# Approximate values from a learned model for possibly hypothetical materials (not simulated directly)

crystal; symmetry; system; theory; remark; result
Sb2Te12As3WAu9; Pmn2_1, orthorhombic; -; ML-r2SCAN+rVV10; -; formation energy 0.04 eV/atom
amorphous La70Mo30 oxide; -; -; ML-r2SCAN+rVV10; a learned potential made the glass; formation energy -3.26 eV/atom
Ti2NiCdO7; Cmcm, orthorhombic; -; ML-r²SCAN; -; hole mass 1.91 m_e
InCs4AsBr12; P4/mmm, tetragonal; -; ML-r2SCAN+rVV10; -; hole mass 1.79 m_e
interface of InAs with HgxCd1−xS (x = 0.0625) (substrate: GaSb(001)); -; -; ML-HSE06 with spin–orbit coupling; this method failed a lab check; hole barrier from the first layer into the second 1.07 eV
Cu2Tl3Br7; I4/mmm, tetragonal; -; ML-r2SCAN+rVV10; -; formation energy -0.66 eV/atom
a-Al–Ge–Sb–S (43 at.% Al, 18 at.% Ge, 11 at.% Sb and 28 at.% S); -; -; ML-r²SCAN; a learned potential made the glass; static dielectric constant 14.9
single-layer α-In2Se3 (tetrahedral In down) contacted by Rh (100); -; -; ML-r2SCAN+rVV10; -; unrelaxed work of separation 3.16 J/m²
amorphous Fe63P29Co8; -; -; ML-r²SCAN; a learned potential made the glass; formation energy -0.18 eV/atom
La3SbO7; P-1, triclinic; La–Sb exchange defect, charge: 0; ML-r²SCAN; -; energy to exchange two nearby atoms 2.18 eV
MnCrMoV; F-43m, cubic; -; ML-r²SCAN; -; formation energy 0.04 eV/atom
bilayer NaZr2O4(OH); -; -; ML-r2SCAN+rVV10; this method failed a lab check; work of separation 0.487 J/m²
P6_3/mmc ScAl3C3 (0001) covered by Fm-3m Au (111); -; -; ML-r2SCAN+rVV10; this method failed a lab check; work of separation 1.97 J/m²
ZnBa2N2; I4/mmm, tetragonal; Al incorporated on the Zn sublattice; ML-r2SCAN with HSE06 band edges; further charges may be stable; transition level above valence band (+1/0) 0.96 eV
Sr3AsP; Pnma, orthorhombic; -; ML-r²SCAN; -; electronic permittivity by r2SCAN 6.94
GaInSc2O6(100); P2_1/c, monoclinic; -; ML-r2SCAN+U; -; ionization energy 6.59 eV
Ir6Sc2C; Fm-3m, cubic; -; ML-r²SCAN; -; plasma frequency 4.86 eV
BeTe (110)/V2B3 interface; -; -; ML-r²SCAN; -; interface energy 2.09 J/m²
MgSiAsP; I2_12_12_1, orthorhombic; Mg vacancy; ML-DD-RSH-CAM; further charges may be stable; transition level above valence band (+1/0) 0.42 eV
Na3BN2; P21/c; Na vacancy, in the growth that favours it most; ML-r2SCAN with HSE06 band edges; further charges may be stable; formation energy with Fermi level in mid gap 1.25 eV
a-ScTiTaOx (Sc:Ti:Ta = 45:41:14); -; -; ML-r²SCAN; a learned potential made the glass; static dielectric constant 24.5
β-Al1.5In0.25Ga0.25O3/β-Al0.5In0.25Ga1.25O3 on β-Al0.25Ga1.75O3(010); -; -; an ML model of a dielectric-dependent hybrid with spin–orbit coupling; this method failed a lab check; hole barrier from the first layer into the second -0.30 eV
interface of InAs with In0.1875Al0.5625Ga0.25Sb (substrate: GaSb(001)); -; -; ML-HSE06 with spin–orbit coupling; this method failed a lab check; hole barrier from the first layer into the second -0.44 eV
CsK2CaBr5; Immm; -; ML-r2SCAN+rVV10; -; formation energy -2.11 eV/atom